Machine-learning estimates, not calculations

Within ML-predicted r2SCAN+rVV10, a P$\bar{4}$2$_{1}$c Pd$_{4}$Se(100)/I$\bar{4}$ Zr$_{3}$Te(110) junction is found to have an ideal work of separation (W$_{sep}$) of 5.31 J m-2.
Within ML-predicted r2SCAN+rVV10, a P2$_{1}$/c As$_{2}$S$_{3}$(010)/F$\bar{4}$3m InP(110) junction is found to have an ideal work of separation (W$_{sep}$) of 0.38 J m-2.
P-3m1 Ni2In3(0001) on Fm-3m CdF2(111) was studied in ML-predicted r2SCAN+rVV10 (remark: this method failed a lab check: work of separation), where its ideal work of separation (W$_{sep}$) equals 0.79 J m-2.
Within ML-predicted r2SCAN+rVV10, P6/mmm LaGa2(0001) on P63/mmc Cd(0001) is found to have an ideal work of separation (W$_{sep}$) of 1.64 J m-2.
an I4/mmm NbPd$_{3}$(001)/P4/nmm SnO(001) junction was studied in ML-predicted r2SCAN+rVV10 (remark: this method failed a lab check: work of separation), where its ideal work of separation (W$_{sep}$) equals 1.87 J m-2.
Within ML-predicted r2SCAN+rVV10, a P6/mmm YGa$_{2}$(0001)/Pnnm Ti$_{2}$Se(100) junction is found to have an ideal work of separation (W$_{sep}$) of 2.61 J m-2.
Within ML-predicted r2SCAN+rVV10, a P$\bar{6}$m2 MoC(10$\bar{1}$1)/C2/c MgGeO$_{3}$(110) junction (remark: this method failed a lab check: work of separation) is found to have an ideal work of separation (W$_{sep}$) of 1.11 J m-2.
a Fddd Sc$_{2}$S$_{3}$(001)/Fm$\bar{3}$m KCl(100) junction was studied in ML-predicted r2SCAN+rVV10, where its ideal work of separation (W$_{sep}$) equals 0.43 J m-2.
Within ML-predicted r2SCAN+rVV10, Cu3Au(111) on W5Si3(101) (W5Si3 structure) (remark: this method has passed no lab check, and failed one on pairs that react) is found to have a separation work of 3.39 J m-2.
a CoAl(110) coating on Y$_{2}$Si$_{2}$O$_{7}$(111) was studied in ML-predicted r2SCAN+rVV10 (remark: this method failed a lab check: a work of adhesion's change between two substrates), where its separation work equals 0.99 J m-2.
a Fm$\bar{3}$m Cu(100)/P2$_{1}$/m Ir$_{4}$Si$_{5}$(001) junction was studied in ML-predicted r2SCAN+rVV10, where its ideal work of separation (W$_{sep}$) equals 3.17 J m-2.
I41/amd BaCu2O2(100) on R-3m Bi2Te3(0001) was studied in ML-predicted r2SCAN+rVV10, where its ideal work of separation (W$_{sep}$) equals 0.55 J m-2.
a RuAl(110) coating on Mo$_{5}$Si$_{3}$(101) was studied in ML-predicted r2SCAN+rVV10 (remark: this method has passed no lab check, and failed one on pairs that react), where its separation work equals 4.32 J m-2.
a R$\bar{3}$m Bi$_{2}$Te$_{3}$(0001)/P$\bar{3}$m1 BaMg$_{2}$As$_{2}$(0001) junction was studied in ML-predicted r2SCAN+rVV10, where its ideal work of separation (W$_{sep}$) equals 0.54 J m-2.
an I4/mcm Co$_{2}$B(110)/P6/mmm YGa$_{2}$(11$\bar{2}$0) junction was studied in ML-predicted r2SCAN+rVV10, where its ideal work of separation (W$_{sep}$) equals 4.03 J m-2.
Within ML-predicted r2SCAN+rVV10, a Cmcm TlI(001)/Pca2$_{1}$ HfO$_{2}$(110) junction is found to have an ideal work of separation (W$_{sep}$) of 0.72 J m-2.